According to ML-r2SCAN, K2SnCo8 (C2/m) has a spin-orbit-corrected cohesive energy E_coh of 3.60 eV per atom.
At the ML-r2SCAN level, Ag14GaBi (P4/mmm) shows a spin-orbit-corrected cohesive energy E_coh of 2.77 eV per atom.
At the ML-r2SCAN level, Y3Ir2Sn (P4/mmm) shows a spin-orbit-corrected cohesive energy E_coh of 5.48 eV per atom.
At the ML-r2SCAN level, La₂Mg₄WPd intermetallic (Amm2, no. 38) shows a spin-orbit-corrected cohesive energy E_coh of 3.38 eV per atom.
At the ML-r2SCAN+rVV10 level, C₅H₆IN₃O₂ (P2₁2₁2₁, no. 19) shows a spin-orbit-corrected cohesive energy E_coh of 4.51 eV per atom.
At the ML-r2SCAN level, Ca2AgPuO6 (C2/m) shows a spin-orbit-corrected cohesive energy E_coh of 5.14 eV per atom.
At the ML-r2SCAN level, Ti₈In₁₀NiAu₃ intermetallic (C2/m, no. 12) shows a spin-orbit-corrected cohesive energy E_coh of 3.70 eV per atom.
At the ML-r2SCAN level, FeIrCuPt intermetallic (F4̄3m, no. 216) shows a spin-orbit-corrected cohesive energy E_coh of 5.18 eV per atom.
At the ML-r2SCAN+rVV10 level, Mn₄TaAs₃Se₁₂S₄ (R3̄m, no. 166) shows a spin-orbit-corrected cohesive energy E_coh of 3.66 eV per atom.
According to ML-r2SCAN+rVV10, Mn₂AsSe₂ (P6₃/mmc, no. 194) has a spin-orbit-corrected cohesive energy E_coh of 3.67 eV per atom.
According to ML-r2SCAN+rVV10, rubidium thallium zirconium selenide (RbTlZrSe₃) (C2/c, no. 15) has a spin-orbit-corrected cohesive energy E_coh of 4.01 eV per atom.
At the ML-r2SCAN level, sodium zinc aluminum fluoride (NaZnAlF₆) (Imma, no. 74) shows a spin-orbit-corrected cohesive energy E_coh of 4.55 eV per atom.
At the ML-r2SCAN+rVV10 level, Sr₂Ge₂Sb₂Pt₅Au₅ (Pbam, no. 55) shows a spin-orbit-corrected cohesive energy E_coh of 4.45 eV per atom.
According to ML-r2SCAN, Th2Ir2Y (Immm) has a spin-orbit-corrected cohesive energy E_coh of 6.36 eV per atom.
At the ML-r2SCAN level, Sc₂PdGa intermetallic (P2₁/m, no. 11) shows a spin-orbit-corrected cohesive energy E_coh of 4.50 eV per atom.
At the ML-r2SCAN level, Ni3Zn2Ga (P-3m1) shows a spin-orbit-corrected cohesive energy E_coh of 3.55 eV per atom.